Estimates from a network trained on simulations for possibly hypothetical materials (not calculations).

compound & functional & remark & conduction band step from β-Al0.25In0.25Ga1.5O3 to β-Al1.5In0.25Ga0.25O3 [eV] \\
\hline
β-Al0.25In0.25Ga1.5O3/β-Al1.5In0.25Ga0.25O3 heterojunction, coherently strained to (010)-oriented β-Al0.25Ga1.75O3 & an ML model of a dielectric-dependent hybrid+SOC & this method failed a lab check & 1.0 \\